Properties predicted by machine learning for real and hypothetical materials (not simulated directly):

According to ML-DFT-r2SCAN, LaTiGa4 in Cmcm has a transverse sound speed of 2.78 km/s.